Surrogate-model predictions

With estimated r²SCAN+rVV10, we obtain for a film of orthorhombic NbB(111) on orthorhombic Gd₃GaO₆(110) (remark: this method failed a lab check: work of separation) an ideal work of separation of 1.7 J m-2.
Calculations on a film of orthorhombic Y₄C₅(010) on scheelite CaWO₄(101) with estimated r²SCAN+rVV10 (remark: this method failed a lab check: work of separation) yield an ideal work of separation of 1.1 J m-2.
With estimated r²SCAN+rVV10, we obtain for a film of hexagonal Sm(0001) on cubic TaN(100) an ideal work of separation of 2.5 J m-2.
Calculations on a film of tetragonal InBi(001) on M-LiTa₃O₈(010) with estimated r²SCAN+rVV10 (remark: this method failed a lab check: work of separation) yield an ideal work of separation of 0.5 J m-2.
With estimated r²SCAN+rVV10, we obtain for I4/mmm NbGa3(101) on P-62m Pd2Si(11-21) an ideal work of separation of 3.1 J m-2.
With estimated r²SCAN+rVV10, we obtain for Pm-3m PrHg(100) on Immm Li2PdO2(001) (remark: this method failed a lab check: work of separation) an ideal work of separation of 2.6 J m-2.
Calculations on a film of trigonal Ti₂O(01-11) on orthorhombic NbB(010) with estimated r²SCAN+rVV10 yield an ideal work of separation of 3.4 J m-2.
Calculations on a film of tetragonal CuAl₂(110) on tetragonal SrO₂(001) with estimated r²SCAN+rVV10 (remark: this method failed a lab check: work of separation) yield an ideal work of separation of 5.4 J m-2.
With estimated r²SCAN+rVV10, we obtain for a film of orthorhombic YSi(001) on D03 LaMg₃(110) an ideal work of separation of 1.7 J m-2.
With estimated r²SCAN+rVV10, we obtain for a film of cubic RuAl(110) on tetragonal CoGa₃(001) an ideal work of separation of 3.4 J m-2.
With estimated r²SCAN+rVV10, we obtain for a film of B20 PdGa(110) on orthorhombic SrSnO₃(001) (remark: this method failed a lab check: work of separation) an ideal work of separation of 1.7 J m-2.
Calculations on a film of tetragonal TiAl(101) on tetragonal Ba₂SnO₄(001) with estimated r²SCAN+rVV10 (remark: this method failed a lab check: work of separation) yield an ideal work of separation of 1.2 J m-2.
With estimated r²SCAN+rVV10, we obtain for P63mc BeO(0001)A on Pnnm RuAs2(010) an ideal work of separation of 1.2 J m-2.
With estimated r²SCAN+rVV10, we obtain for a film of rutile RuO₂(100) on bcc Mo(110) an ideal work of separation of 4.8 J m-2.
With estimated r²SCAN+rVV10, we obtain for a film of cubic ZrRu(110) on Td-WTe₂(001) an ideal work of separation of 1.7 J m-2.
With estimated r²SCAN+rVV10, we obtain for a film of hexagonal NbN(10-11) on CrB-type TaB(010) an ideal work of separation of 4.3 J m-2.
With estimated r²SCAN+rVV10, we obtain for P6/mmm TiB2(10-12) on P-62m TaN(11-20) an ideal work of separation of 3.2 J m-2.
Calculations on a film of cementite-type Cr₃C(011) on scheelite CaWO₄(001) with estimated r²SCAN+rVV10 (remark: this method failed a lab check: work of separation) yield an ideal work of separation of 1.9 J m-2.
Calculations on Im-3m Mo(100) on Fm-3m RbCl(110) with estimated r²SCAN+rVV10 (remark: this method failed a lab check: work of separation) yield an ideal work of separation of 0.6 J m-2.
Calculations on a film of Pu2C3-type Y₂C₃(110) on cubic CaS(100) with estimated r²SCAN+rVV10 (remark: this method failed a lab check: work of separation) yield an ideal work of separation of 1 J m-2.
Calculations on P6/mmm ThNi2(0001) on P4mm PbTiO3(100) with estimated r²SCAN+rVV10 (remark: this method failed a lab check: work of separation) yield an ideal work of separation of 2.5 J m-2.
Calculations on a film of fluorite-type DyH₂(111) on cubic ZnS(111)B with estimated r²SCAN+rVV10 (remark: this method failed a lab check: work of separation) yield an ideal work of separation of 1.5 J m-2.
Calculations on a film of cubic AuZn(100) on marcasite-type NiSb₂(101) with estimated r²SCAN+rVV10 yield an ideal work of separation of 1.8 J m-2.
Calculations on P-6m2 WC(10-10) on P63/mmc Ti2AlN(0001) with estimated r²SCAN+rVV10 yield an ideal work of separation of 6.5 J m-2.
With estimated r²SCAN+rVV10, we obtain for a film of monoclinic Ba₂ZnO₃(001) on orthorhombic PdSe₂(001) an ideal work of separation of 0.7 J m-2.
With estimated r²SCAN+rVV10, we obtain for Fddd TiSi2(010) on P63/mmc Zr(10-11) an ideal work of separation of 3.7 J m-2.
With estimated r²SCAN+rVV10, we obtain for a film of orthorhombic BaAg₂(011) on monoclinic As₂Te₃(001) (remark: this method failed a lab check: work of separation) an ideal work of separation of 1.1 J m-2.
With estimated r²SCAN+rVV10, we obtain for Pm-3m TiIr3(110) on I4/mmm Tb2O2Te(103) (remark: this method failed a lab check: work of separation) an ideal work of separation of 2.2 J m-2.
With estimated r²SCAN+rVV10, we obtain for R-3 MnTiO3(10-14) on Pca21 HfO2(100) an ideal work of separation of 1.8 J m-2.
Calculations on a film of hexagonal WN(0001) on hexagonal Zn(0001) with estimated r²SCAN+rVV10 yield an ideal work of separation of 3.6 J m-2.
With estimated r²SCAN+rVV10, we obtain for a film of hexagonal WB₂(0001) on trigonal Li₂CeN₂(0001) (remark: this method failed a lab check: work of separation) an ideal work of separation of 1.2 J m-2.
With estimated r²SCAN+rVV10, we obtain for TiN(001) on PdSi(011) (MnP structure) (remark: this method has passed no lab check, and failed one on pairs that react) an ideal work of separation of 1.6 J m-2.